# Values estimated by a neural network for real and hypothetical materials

Task: estimate the ML-r2SCAN meta-GGA result for Ba3Zr2PtO9 in P-3m1 (at 300 K).
Answer: 50% thermal conductivity accumulation frequency 72.4 cm⁻¹